Surrogate-model predictions

| formula | symmetry | case | theory | remark | transition level ε(0/-) measured from the VBM [eV] |
|---|---|---|---|---|---|
| monoclinic HfO2 | P21/c | Zr on Hf's site next to interstitial Na | ML-HSE | shallow levels aren't counted | 5.45 |